# Output of a DFT surrogate for possibly hypothetical materials (not calculations)

1. Sb (0001)/BaF2 (110) stack: ML-r2SCAN+rVV10 with HSE06 band edges electron barrier 4.93 eV
2. Ir(001) on Ta3N5(011) (pseudobrookite structure): ML-r2SCAN+rVV10 with HSE06 band edges electron barrier 0.54 eV
3. AgMg (110)/corundum-type Al2O3 (11−20) stack: ML-r2SCAN+rVV10 with HSE06 band edges electron barrier 2.78 eV
4. Ir (111)/corundum-type In2O3 (11−20) stack: ML-r2SCAN+rVV10 with HSE06 band edges electron barrier -0.07 eV
5. RuAl (110)/Li3PO4 (110) stack: ML-r2SCAN+rVV10 with HSE06 band edges electron barrier 4.46 eV
6. Cu (001)/ZnAl2O4 (001) stack: ML-r2SCAN+rVV10 with HSE06 band edges electron barrier 2.42 eV
7. Mo (110)/TiO2-terminated SrTiO3 (001) stack: ML-r2SCAN+rVV10 with HSE06 band edges electron barrier 0.12 eV
8. Rh (001)/AlN (11−20) stack: ML-r2SCAN+rVV10 with HSE06 band edges electron barrier 3.32 eV
9. Sb(0001) on ZnO(10−10) (wurtzite structure): ML-r2SCAN+rVV10 with HSE06 band edges electron barrier 0.42 eV
10. Sn (100)/PbF2 (111) stack: ML-r2SCAN+rVV10 with HSE06 band edges electron barrier 2.12 eV
11. NiAl (110)/ZrSiO4 (100) stack: ML-r2SCAN+rVV10 with HSE06 band edges electron barrier 1.85 eV
12. Cu (111)/corundum-type In2O3 (11−20) stack: ML-r2SCAN+rVV10 with HSE06 band edges electron barrier -0.39 eV
13. Sb(0001) on TiO2(110) (rutile structure): ML-r2SCAN+rVV10 with HSE06 band edges electron barrier 0.61 eV
14. Pt (111)/CaO (110) stack: ML-r2SCAN+rVV10 with HSE06 band edges electron barrier 2.77 eV
15. Ni (001)/Mg2SiO4 (100) stack: ML-r2SCAN+rVV10 with HSE06 band edges electron barrier 3.33 eV
16. Ni (111)/NaCl (001) stack: ML-r2SCAN+rVV10 with HSE06 band edges electron barrier 2.73 eV
17. Ta (110)/YF3 (001) stack: ML-r2SCAN+rVV10 with HSE06 band edges electron barrier 3.51 eV
18. Pb (111)/HfSiO4 (100) stack: ML-r2SCAN+rVV10 with HSE06 band edges electron barrier 2.26 eV
19. Ir (001)/YAlO3 (010) stack: ML-r2SCAN+rVV10 with HSE06 band edges electron barrier 4.30 eV
20. Pb (111)/B2O3 (01−11) stack: ML-r2SCAN+rVV10 with HSE06 band edges electron barrier 2.64 eV
21. Pb(001) on CaCO3(10−14) (calcite structure): ML-r2SCAN+rVV10 with HSE06 band edges electron barrier 3.50 eV
22. W (110)/corundum-type In2O3 (0001) stack: ML-r2SCAN+rVV10 with HSE06 band edges electron barrier -0.72 eV
23. Ti (0001)/CaWO4 (001) stack: ML-r2SCAN+rVV10 with HSE06 band edges electron barrier 1.05 eV
24. Sb (0001)/LiYF4 (112) stack: ML-r2SCAN+rVV10 with HSE06 band edges electron barrier 4.32 eV
25. Ag (111)/Nb2O5 (111) stack: ML-r2SCAN+rVV10 with HSE06 band edges electron barrier 0.53 eV
26. Cu3Au (111)/baddeleyite-type ZrO2 (111) stack: ML-r2SCAN+rVV10 with HSE06 band edges electron barrier 1.46 eV
27. Pd(001) on Al2O3(11−20) (corundum structure): ML-r2SCAN+rVV10 with HSE06 band edges electron barrier 3.82 eV
28. Pd (111)/brookite-type TiO2 (001) stack: ML-r2SCAN+rVV10 with HSE06 band edges electron barrier 1.07 eV
29. Al (111)/PbWO4 (001) stack: ML-r2SCAN+rVV10 with HSE06 band edges electron barrier 0.95 eV
30. Cu3Au (111)/BiOCl (001) stack: ML-r2SCAN+rVV10 with HSE06 band edges electron barrier 0.05 eV
31. CuAu (101)/BaO-terminated BaZrO3 (001) stack: ML-r2SCAN+rVV10 with HSE06 band edges electron barrier 2.30 eV
32. CuZn(110) on SnO2(101) (rutile structure): ML-r2SCAN+rVV10 with HSE06 band edges electron barrier -0.08 eV